Estimated by a model fitted to DFT

ML-predicted HSE06 run on cubic GaAs, Ca_Ga substitutional defect and Ca substituting for Ga on neighbouring sites finished: energy lowering upon pairing, Ca_Ga(-1) + Ca_Ga(-1) → Ca_Ga–Ca_Ga(-2) = -0.4 eV
surrogate HSE06 run on crystalline InGaZnO4, with Ga and Zn ordered in rows, substitutional B on the In sublattice next to a Na_i interstitial finished: pair binding energy for a Fermi level at mid-gap = 0.53 eV
estimated HSE06 run on rhombohedral LaAlO3 (space group R-3c), vacancy left by a missing La atom and the Sb_La substitutional defect on neighbouring sites finished: binding energy with the Fermi level at the conduction band's bottom = -0.61 eV
ML-HSE06 run on 4H-SiC, Se on the C site beside Au replacing a Si atom (remark: shallow levels aren't counted) finished: 0/-1 level below the conduction band minimum = 1.1 eV
surrogate HSE06 run on α-Al2O3 (space group R-3c), Fe replacing an Al atom next to a Mg_Al substitution finished: complex binding energy for total charge -3 = -0.85 eV
ML-predicted HSE06 run on HfZrO4 (space group Pc), Ca on Zr's site next to Sr on Zr's site, an ordered alloy (remark: shallow levels aren't counted) finished: transition level above valence band (-2/-4) = 1.76 eV
ML-predicted HSE06 run on monoclinic HfO2, S on the O site next to an Y atom occupying a Hf site finished: binding energy in the neutral charge state = 1.61 eV
ML-predicted HSE06 run on β-Ga2O3, first-neighbour pair formed by the F interstitial and Si at a site normally held by Ga finished: neutral binding energy = 3.21 eV
ML-predicted HSE06 run on B4 ZnO, Fe-on-Zn substitution adjacent to the Li_Zn substitutional defect finished: binding energy (Fermi level at the conduction band's bottom) = 0.04 eV
ML-estimated r2SCAN run on zinc-blende CdTe, F(Te) diffusing via V(Te) with charge +1 finished: long-range migration barrier = 1.6 eV
ML-estimated HSE06 run on α-quartz SiO2, C_O-Nb_Si complex finished: charge-conserving binding energy for C_O(0) + Nb_Si(0) → C_O–Nb_Si(0) = 2.28 eV
ML-predicted HSE06 run on bixbyite Sc2O3, nearest-neighbor pair of Ga on the Sc site and Al substituting for Sc finished: binding energy at E_F = mid-gap = 0.15 eV
estimated HSE06 run on bixbyite In2O3 (space group Ia-3), nearest-neighbour configuration of the Ge_In substitutional defect and one Ni atom in an interstitial position finished: binding energy at E_F = the host's own trapped hole's level = -0.48 eV
surrogate HSE06 run on wurtzite GaN (space group P63mc), substitutional Zr on the Ga site adjacent to a single H interstitial finished: reaction energy gain for Zr_Ga(+1) + H_i(+1) → Zr_Ga–H_i(+2) = -0.24 eV
estimated HSE06 run on diamond-cubic Ge (space group Fd-3m), Al on Ge's site next to Mg on Ge's site (remark: shallow levels aren't counted) finished: -1/-2 ionization level above the VBM = 0.3 eV
estimated HSE06 run on monoclinic ZrO2, complex of magnesium on the zirconium site and niobium on the zirconium site finished: binding energy (positive if they attract) (Mg_Zr(-2) + Nb_Zr(0) → Mg_Zr–Nb_Zr(-2)) = 0.11 eV
surrogate HSE06 run on wurtzite AlN, Nb substituting for Al paired with an Y_Al substitution finished: binding energy (positive if they attract) (Nb_Al(0) + Y_Al(0) → Nb_Al–Y_Al(0)) = 0.29 eV
estimated HSE06 run on C-type Y2O3, single Si atom replacing Y directly beside Be occupying one Y site (remark: shallow levels aren't counted) finished: +1/0 thermodynamic level below the CBM = 4.34 eV
surrogate HSE06 run on anatase TiO2, Ga_Ti-Zr_Ti pair finished: binding energy with the Fermi level at the conduction band's bottom = -0.01 eV
ML-estimated HSE06 run on bulk 2H-MoS2, extra H atom between lattice sites as a nearest neighbour of the Cu_Mo substitutional defect (remark: shallow levels aren't counted) finished: transition level below conduction band (0/-1) = 1.17 eV
ML-r2SCAN run on zinc-blende ZnSe, interstitially diffusing Ti in the +1 charge state finished: migration energy = 1.3 eV
ML-predicted r2SCAN run on orthorhombic NiSi, vacancy-mediated I_Si (V_Si partner) finished: activation energy for migration = 1.81 eV
ML-predicted HSE06 run on β-Si3N4, Sc_Si substitution beside P on the Si site finished: complex binding energy for total charge 0 = 0.87 eV
ML-HSE06 run on zircon-type HfSiO4, C_Hf-P_Si complex finished: neutral binding energy = 2.97 eV
ML-HSE06 run on zinc-blende SiGe (space group F-43m), Sb_Si-H_i pair, an ordered alloy (remark: shallow levels aren't counted) finished: transition level for +2/0 relative to the VBM = 0.06 eV
ML-predicted r2SCAN run on C (space group Fd-3m), -1 state of vacancy-mediated As_C (V_C partner), diamond-cubic finished: long-range migration barrier = 8.26 eV
ML-predicted HSE06 run on A-La2O3, substitutional Fe on the La site and a single Cl atom replacing O side by side finished: fixed-charge binding energy (q = -3) = 1.17 eV
surrogate HSE06 run on zinc-blende GaP, F replacing a P atom paired with a H atom at an interstitial site finished: binding energy of the complex formed via F_P(+1) + H_i(-1) → F_P–H_i(0) = 1.95 eV
estimated HSE06 run on zinc-blende InP, first-neighbour pair formed by Ga substituting for P and substitutional Cd on the In site finished: binding energy of the +3 complex = 1.82 eV
ML-estimated HSE06 run on B1 MgO, nearest-neighbor pair of a Co atom at an interstitial site and an Al atom occupying a Mg site (remark: shallow levels aren't counted) finished: +4/+3 charge-state transition energy above the VBM = 0.62 eV
ML-estimated HSE06 run on Si, interstitial Pd, q = +2, diamond-cubic finished: migration enthalpy = 0.66 eV
ML-predicted HSE06 run on cuprite Cu2O, substitutional Na on the Cu site adjacent to one Sn atom in place of a host Cu atom (remark: shallow levels aren't counted) finished: thermodynamic charge transition level (0/-1) from the valence band = 1.89 eV